Calculated results with some random noise added

* 4H-SiC, O interstitial and Cl at a site normally held by C side by side: approximate HSE06 ε(0/-1) above the valence band maximum 3.08 eV
* HfZrO4 (Pc), La on Hf's site next to La on Zr's site, an ordered alloy: approximate HSE06 (remark: the host may rearrange around La_Hf–La_Zr(+2); the host may rearrange around La_Hf–La_Zr(+1)) location of ε(+2/+1) above the valence band edge 0.76 eV
* zinc-blende ZnSe, Al on Zn's site next to Cl on Se's site: approximate HSE06 stabilization energy of the pair in Al_Zn(+1) + Cl_Se(+1) → Al_Zn–Cl_Se(+2) -0.2 eV
* Si-I, substitutional In on the Si sublattice next to substitutional N on the Si sublattice: approximate HSE06 binding energy with the Fermi level at the valence band's top 1.85 eV